Surrogate-model predictions

Task: estimate the ML-predicted r2SCAN+rVV10 result for a Pd(100) (Fm-3m)/FePt(101) (P4/mmm) stack.
Answer: ideal work of separation 3.8 J/m^2

Task: estimate the ML-predicted r2SCAN+rVV10 result for R-3m RbSmO2(10-14) on Pbcn CaNb2O6(010).
Answer: ideal work of separation 1 J/m^2

Task: estimate the ML-predicted r2SCAN+rVV10 result for Cu3Au(111)/SiO2(110) (rutile type) (remark: this method failed a lab check: a work of adhesion's change between two substrates).
Answer: ideal work of separation 0.7 J/m^2

Task: estimate the ML-predicted r2SCAN+rVV10 result for a TiSi2(001) (Cmcm)/VB(111) (Cmcm) stack.
Answer: ideal work of separation 3.6 J/m^2

Q: What does ML-predicted r2SCAN+rVV10 give for a NbSe2(0001) (P63/mmc)/SrMg2N2(10-11) (P-3m1) stack (remark: this method failed a lab check: work of separation)?
A: The ideal work of separation is 0.8 J/m^2.

Task: estimate the ML-predicted r2SCAN+rVV10 result for a Hf5Te4(110) (I4/m)/Ti2O(01-11) (P-3m1) stack.
Answer: ideal work of separation 1.9 J/m^2

Q: What does ML-predicted r2SCAN+rVV10 give for an As(0001) (R-3m)/TiIr3(110) (Pm-3m) stack?
A: The ideal work of separation is 2.7 J/m^2.

Task: estimate the ML-predicted r2SCAN+rVV10 result for a Pd3Sn(111) (Pm-3m)/Na2O(110) (Fm-3m) stack (remark: this method failed a lab check: work of separation).
Answer: ideal work of separation 1.1 J/m^2

Q: What does ML-predicted r2SCAN+rVV10 give for a Ni3Sn4(100) (C2/m)/Ba2TiSi2O8(110) (P4bm) stack (remark: this method failed a lab check: work of separation)?
A: The ideal work of separation is 1.3 J/m^2.

Task: estimate the ML-predicted r2SCAN+rVV10 result for Fd-3m LaRu2(110) on I4/mmm TiAl3(112).
Answer: ideal work of separation 3.6 J/m^2

Task: estimate the ML-predicted r2SCAN+rVV10 result for Cmcm Fe3Al2Si4(010) on P-3m1 CaZn2P2(0001) (remark: this method failed a lab check: work of separation).
Answer: ideal work of separation 1.9 J/m^2

Q: What does ML-predicted r2SCAN+rVV10 give for a Ti(10-11) (P63/mmc)/MgMoN2(0001) (P63/mmc) stack (remark: this method failed a lab check: work of separation)?
A: The ideal work of separation is 3.6 J/m^2.

Q: What does ML-predicted r2SCAN+rVV10 give for a TiC(100) (Fm-3m)/RbHgF3(100) (Pm-3m) stack (remark: this method failed a lab check: work of separation)?
A: The ideal work of separation is 2.1 J/m^2.

Q: What does ML-predicted r2SCAN+rVV10 give for P63mc InN(11-20) on Ibam SiSe2(110)?
A: The ideal work of separation is 0.3 J/m^2.

Q: What does ML-predicted r2SCAN+rVV10 give for an YAg(100) (Pm-3m)/MgSiN2(010) (Pna21) stack (remark: this method failed a lab check: work of separation)?
A: The ideal work of separation is 2.8 J/m^2.

Task: estimate the ML-predicted r2SCAN+rVV10 result for a PtTe2(0001) (P-3m1)/FeNi3(110) (Pm-3m) stack.
Answer: ideal work of separation 2.2 J/m^2